Neural-network predictions for known or invented materials

We ran ML-r2SCAN+rVV10 on CdGa$_{2}$GeAs$_{4}$ in I$\bar{4}$2m, No. 121 and found that its isotopically pure average lattice thermal conductivity at 300 K (r2SCAN, BTE) is 12.7 W/m·K.

We ran ML-r2SCAN on Hf$_{8}$Zn$_{21}$ in P$\bar{1}$, No. 2 and found that its plasma energy ħω_p is 2.75 eV.

When B$_{13}$C$_{2}$(01$\bar{1}$2) with a Ni$_{3}$N(0001) overlayer is calculated with ML-r2SCAN+rVV10 (remark: this method failed a lab check), the work of separation is 4.47 J/m^2.

When amorphous Si67Mo17Ba16 oxynitride with 5% N is calculated with ML-r2SCAN with HSE06's shift (remark: a learned potential made the glass; this method failed a lab check), the estimated optical gap E$_{opt}$ from Tauc extrapolation is 4.27 eV.

We ran ML-HSE06 on amorphous Si68Al24Se8 oxide (remark: a learned potential made the glass) and found that its estimated E$_{g}$ including tail states is 5.54 eV.

We ran ML-HSE06 on Ca$_{6}$Co$_{2}$RuO$_{12}$ in C2/m, No. 12 and found that its estimated E$_{gap}$ is 0.24 eV.

We ran ML-r2SCAN, over all directions on ZrSnTe4 in Cmc21 and found that its CBM effective mass is 0.47 m_e.

We ran ML-r2SCAN+U on Mn$_{7}$Fe$_{4}$Cl$_{3}$O$_{18}$ in Fm$\bar{3}$m, No. 225 and found that its elastic shear modulus is 61 GPa.

When the Sr$_{2}$TiO$_{4}$(001)/trigonal La$_{2}$O$_{3}$(01$\bar{1}$1) interface is calculated with ML-r2SCAN+rVV10 with HSE06 band edges, the valence band offset E$_{v}$(Sr$_{2}$TiO$_{4}$) − E$_{v}$(La$_{2}$O$_{3}$) is 0.08 eV.

We ran an ML model of a dielectric-dependent hybrid with spin–orbit coupling on La0.5Bi0.5ScO3/CaHfO3 on AgNbO3(001) (remark: this method failed a lab check) and found that its valence band offset E$_{v}$(La$_{0.5}$Bi$_{0.5}$ScO$_{3}$) − E$_{v}$(CaHfO$_{3}$) is 1.23 eV.

We ran ML-PBEsol on Ca$_{3}$Pt$_{2}$P$_{3}$ in Cmcm, No. 63 and found that its elastic shear modulus is 47.6 GPa.

When Y$_{6}$C$_{2}$Pd in C2/m, No. 12 is calculated with ML-r2SCAN+rVV10, the plasma energy ħω_p is 2.05 eV.

When the Zn$_{2}$Sc$_{2}$O$_{5}$ (10$\bar{3}$) surface in P2$_{1}$/c, No. 14 is calculated with ML-r2SCAN+rVV10, the specific surface energy is 1.26 J/m^2.

We ran ML-r2SCAN+rVV10 on glassy (SrO)$_{0.639}$(Ta$_{2}$O$_{5}$)$_{0.245}$(Y$_{2}$O$_{3}$)$_{0.061}$(Al$_{2}$O$_{3}$)$_{0.054}$ (remark: a learned potential made the glass) and found that its formation energy is -3.30 eV per atom.

We ran ML-r2SCAN on P$_{4}$ZnC$_{2}$Y in P$\bar{6}$m2, No. 187 and found that its elastic shear modulus is 42.5 GPa.

When ScRhPtSn in I$\bar{4}$m2, No. 119 is calculated with ML-r2SCAN, the plasma energy ħω_p is 2.52 eV.

When the AgSbTeS (001) surface in C2/m, No. 12 (from the bulk band edges) is calculated with ML-HSE06, the IP is 5.14 eV.

We ran ML-r2SCAN on BeFeC in P4$_{2}$/mmc, No. 131 and found that its bulk elastic modulus is 180 GPa.

We ran an ML model of a dielectric-dependent hybrid with spin–orbit coupling on the junction between β-In$_{0.25}$Al$_{0.75}$GaO$_{3}$ and β-Al$_{1.25}$In$_{0.25}$Ga$_{0.5}$O$_{3}$ (substrate: β-AlIn$_{0.25}$Ga$_{0.75}$O$_{3}$(001)) (remark: this method failed a lab check) and found that its conduction band offset E$_{c}$(β-Al$_{1.25}$In$_{0.25}$Ga$_{0.5}$O$_{3}$) − E$_{c}$(β-Al$_{0.75}$In$_{0.25}$GaO$_{3}$) is 0.23 eV.

When a neutral Al vacancy in La3Al4Ge4 in Immm (Al-rich) is calculated with ML-r2SCAN+rVV10, the energy of formation is -0.30 eV.

We ran an ML model of a dielectric-dependent hybrid with spin–orbit coupling on the junction between CaZrO$_{3}$ and PbTiO$_{3}$ (substrate: LSAT(001)) (remark: this method failed a lab check) and found that its valence band offset E$_{v}$(CaZrO$_{3}$) − E$_{v}$(PbTiO$_{3}$) is -1.58 eV.

We ran ML-r2SCAN on a (010) slab of sulfur trioxide (SO$_{3}$) in Cc, No. 9 and found that its specific surface energy is 0.09 J/m^2.

We ran ML-r2SCAN+rVV10 on glassy Ga$_{20}$In$_{6}$Te$_{7}$Se$_{67}$ (at.%) (remark: a learned potential made the glass) and found that its formation energy is -0.33 eV per atom.

We ran ML-HSE06 on YScAl$_{2}$O$_{6}$ in Pmc2$_{1}$, No. 26 and found that its estimated E$_{gap}$ is 6.65 eV.

When the C$_{14}$H$_{10}$O$_{8}$ (201) surface in C2/c, No. 15 is calculated with ML-r2SCAN+rVV10, the specific surface energy is 0.20 J/m^2.

When amorphous P42Al38Hf20 oxide is calculated with ML-r2SCAN (remark: a learned potential made the glass), the static dielectric constant is 6.82.

When glassy Si$_{49}$C$_{25}$H$_{14}$B$_{12}$ (ρ = 2.580 g/cm³) is calculated with ML-r2SCAN (remark: a learned potential made the glass), the static dielectric constant is 15.4.

When RbTmS$_{2}$(10$\bar{1}$4) with a SrO(100) overlayer is calculated with ML-r2SCAN+rVV10 (remark: this method failed a lab check), the work of separation is 0.70 J/m^2.

We ran ML-r2SCAN on Li$_{2}$TaSb$_{5}$O$_{16}$ in R$\bar{3}$m, No. 166 and found that its bulk elastic modulus is 138 GPa.

We ran ML-r2SCAN+rVV10 on bilayer AgGaP2S6 (remark: this method failed a lab check) and found that its work of separation is 0.263 J/m^2.

We ran ML-r2SCAN+rVV10 with HSE06 band edges on P63/mmc Hf2S(0001) on Pnma SrCaSn(100) (remark: this method failed a lab check) and found that its Schottky barrier to the conduction band is 0.21 eV.

When Sc migration by the vacancy mechanism in TiSc12 in Im-3 (path: the easiest) is calculated with ML-r2SCAN on a learned potential's paths, the diffusion barrier is 0.57 eV.